Rough figures, taken from calculations and perturbed at random.

Based on approximate r2SCAN+rVV10, the Wad (unrelaxed) for the Mo(110)–ZrSe₃ monolayer interface (remark: the sheet didn't stay whole) is estimated at about 2.4 J/m².
The approximate PBE0 result for the acceptor ionization energy (0/-) of S at the N position next to Hf at the Al position in wurtzite AlN (P6₃mc, No. 186) (remark: at or just beyond a band edge in HSE06) is about 6.3 eV.
Approximate r²SCAN charge-state transition level (2+/+) referenced to the VBM for a vacant Hf site next to Ti at the Hf position in HfO₄Si (I4₁/amd, No. 141) (remark: the host may rearrange around Ti_Hf–v_Hf(+2); the host may rearrange around Ti_Hf–v_Hf(+1)): 0.1 eV.
The approximate HSE06 number for the binding energy of the complex for EF at the CBM (positive means attraction) of the C self-interstitial next to Sn at a substitutional site in diamond (C) (remark: Sn_C–C_i(-2) may not be converged) is 3.67 eV.
The approximate r²SCAN number for the acceptor ionization energy (0/-) of Be on Al's site next to Li on Al's site in wurtzite AlN (P63mc) is about 0.5 eV.
In this work, the valence band offset ΔEv (positive if lower in KPrS₂) for a film of InGaP₂(112) (P4̄m2) [zincblende (110)] on KPrS₂(101̄4) (R3̄m) (remark: 4f levels left out) at the approximate r2SCAN+rVV10 with HSE06 band edges level is about 0.64 eV.
